Estimates, from a fitted model

ML-estimated energy gap [eV]
SnSe1.62S0.38: 1.4
Cs3Pr(AsS4)2: 2.4
Li2AgI3O9: 3.4
Eu4Al4Sn4Bi2O23: 3.0
Ge3As2: 0.78
Cu3NaSn1.94Hf0.06O6 (C2/c, No. 15): 2.3
Sm0.95Gd0.05ClO: 4.8
CrS2: 0.9
CeZn2SbS5: 1.7
K5AuSe12 (P21, No. 4): 1.5
CaMg2GaN3 (P63/mmc, No. 194): 2.8
Ca5(TmSe4)2: 2.7
Eu2SBr2O11: 3.2
PrTe2O9: 3.2
I15.85Ag0.15S7 (I-43m, No. 217): 1.7
RbAlCdTe3: 2.2
Hg0.94Sn0.06S: 1.5
BaCuTe0.8Se0.2F: 2.4
Rb6TiMn6S11: 1.9
RbTb2AgSe4: 1.8
V0.97W0.03O2: 0.63
Pt0.75Pd0.25Se2: 0.78
CsNd3Gd4Si5O21: 6.3
Nd1.8Ho0.2O3: 4.9